Rough figures, taken from calculations and perturbed at random.

According to approximate r2SCAN with HSE06 band edges, the electron barrier height for ZrRu2 in contact with 6H-SiC(0001) (remark: this method failed its lab check) equals about 1.3 eV.
For Mg in place of Al or Ga at the interface of AlN on GaN(0001) (2.85×10¹⁴ per cm²), the ΔE for solute transfer (bulk GaN → bulk AlN) expected from approximate DFT (r2SCAN) is 0.2 eV.
Approximate DFT (r2SCAN) | the Ge/Si(111) heterojunction with Se on an interfacial Ge or Si site (1.95×10¹⁴ atoms/cm²) | energy for Si-site substitution in the sixth atomic plane of Si with respect to the main interfacial site | 0.0 eV
In the case of Ca5Au3 in contact with Ge(111) (remark: this method failed its lab check), the electron barrier height from approximate r2SCAN with HSE06 band edges is about 0.92 eV.
